ML-r²SCAN+rVV10 gives Lu3Sc6Ag2Pt12 (P31m) a formation energy from the elements of -1.18 eV/atom. ML-DFT-r2SCAN gives Co4GaC2(0001) surface (P6_3/mmc) a specific surface energy of 1.92 J/m^2. ML-DFT-r2SCAN gives Sc2MgIn3 (R3m) a formation energy from the elements of -0.38 eV/atom. ML-DFT-r2SCAN predicts that GaSn(10-10) surface (P6_3/mmc) has an O adsorption energy (r2SCAN) of 0.18 eV. ML-DD-RSH-CAM predicts that an Y-on-Mg substitution (Y_Mg) in MgGeO3 (C2/c) (remark: further charges may be stable) has an acceptor ionization energy (0/-1) of 6.26 eV. ML-HSE06 with spin–orbit coupling predicts that the CdxMg1−xSe (x = 0.0625)/In0.0625Al0.9375As0.9375Sb0.0625 heterojunction, (001) orientation, at the in-plane lattice constant of InP (remark: this method failed a lab check) has a valence band lineup (first layer measured from the second layer) of -1.58 eV. ML-DFT-HSE06 predicts that Pt on Ga's site in Y3Ga5O12 (Ia-3d) (remark: further charges may be stable) has an acceptor ionization energy (0/-1) of 4.32 eV. ML-RPBE gives Y2ZrAg8(0001) surface (P6/mmm) a RPBE adsorption energy of H of -0.32 eV. ML-DFT-r2SCAN gives Zr3VMn4 (Immm) an estimated VBM–CBM gap of 0.00 eV. ML-DFT-r2SCAN gives DyAg4Si2 (Cmmm) a rigidity modulus of 42.3 GPa. ML-DFT-r2SCAN gives K4Mg3Cl10 (Cmce) a static dielectric constant κ of 8.1. ML-r²SCAN+rVV10 predicts that CuSH (P21) has a mean κ_lat at 300 K with no phonon–isotope scattering (r2SCAN phonon BTE) of 1.97 W m⁻¹ K⁻¹. ML-HSE06 with spin–orbit coupling predicts that the Hg0.125Mg0.875S0.1875Se0.5Te0.3125/CdS1−xSex (x = 0.3125) heterojunction, (001) orientation, at the in-plane lattice constant of MgSe (remark: this method failed a lab check) has a conduction band lineup (second layer measured from the first layer) of -0.78 eV. ML-DFT-r2SCAN predicts that amorphous nickel-cobalt-lead (55 at.% Ni, 33 at.% Co and 12 at.% Pb) (remark: a learned potential made the glass; the modulus is about 15% above a fully relaxed glass's) has a Young's modulus of elasticity of 97 GPa. ML-DFT-r2SCAN predicts that a dilute solid solution of lanthanum in fcc Ag has a solution energy E_sol (elemental solute reference) of 0.04 eV. ML-DFT-HSE06 gives C2H9Ag2N2S3Sb(010) surface (Pc) (from the bulk band edges) an ionization potential (IP) of 5.64 eV. ML-DFT-r2SCAN gives La4Mn2N (C2/m) a K0 of 38.7 GPa. ML-r²SCAN+rVV10 gives Fr2EuCl4 (R-3m) a mh of 28.1 mₑ. ML-r²SCANh predicts that BaPbMn2O6 (P63mc) (remark: without LO-TO splitting) has a highest phonon wavenumber at q = 0 (without LO–TO splitting) of 694 cm-1. ML-DFT-r2SCAN gives Zr8GeSi7(10-1) surface (P-1) a ΔE_NH3* (r2SCAN) of -1.07 eV. ML-DFT-r2SCAN predicts that HfSb (Fm-3m) has an estimated VBM–CBM gap of 0.00 eV. ML-r²SCAN+rVV10 with HSE06 band edges gives a Mn-on-Ni substitution (Mn_Ni) in Fr2Ni3S4 (Fmmm) (remark: further charges may be stable) an E(+1/0) - E_VBM of 0.74 eV. ML-DFT-r2SCAN gives Mg8NiPt2 (Cm) a formation energy from the elements of -0.41 eV/atom. ML-r²SCAN+rVV10 gives Ra3Ge2S7 (P2_1) a formation energy from the elements of -1.53 eV/atom. ML-DFT-r2SCAN predicts that a neutral N vacancy in Ba6SnZnN2 (P-6m2) (N-rich) has an E_f of 1.48 eV. ML-DFT-r2SCAN gives a stack with a mixed oxide of scandium (75%) and polonium (25%) between amorphous SiO2 and amorphous HfO2 (remark: a learned potential made the glass; this method failed a lab check; the HfO2 is largely crystalline) a threshold voltage shift of -0.556 V. ML-DFT-r2SCAN predicts that Hf2Ag3Cu4 (R3m) has a plasma frequency of 3.77 eV. ML-DFT-r2SCAN predicts that Sr6Pt2Ag(0001) surface (P-31m) has a work function of 2.75 eV. ML-DFT-r2SCAN gives Yb2CuRu2WO10(20-21) surface (P6/mmm) a specific surface energy of 1.19 J/m^2. ML-DFT-r2SCAN predicts that amorphous Ti85Hf8Ga7 oxide (remark: a learned potential made the glass) has an ε(0) of 28.7. ML-r²SCAN on a learned potential's paths predicts that O migration by the vacancy mechanism in Cd7Bi4O4 (C2/m) (path: the easiest) has an activation barrier for hopping of 1.09 eV. ML-DFT-r2SCAN predicts that Li3Yb3Ta4H11 (Pm-3m) has a plasma frequency of 2.11 eV.